{"compound": "LiCuFeF6", "space_group": "C2/c", "method": "ML-HSE06", "estimated E_gap [eV]": 4.24}
{"compound": "Sr3BrCl7", "space_group": "Cm", "method": "ML-HSE06", "estimated E_gap [eV]": 4.38}
{"compound": "Sr2PbUO6", "space_group": "Fm-3m", "method": "ML-HSE06", "estimated E_gap [eV]": 2.80}
{"compound": "Pr2P3O9", "space_group": "Cmce", "method": "ML-HSE06", "remark": "4f levels left out", "estimated E_gap [eV]": 4.60}